Machine-learning estimates, not calculations

Task: estimate the ML-predicted r²SCAN+rVV10 result for orthorhombic SrZnO2(101)/trigonal ZrS2(0001).
Answer: interface separation energy 0.5 J m⁻²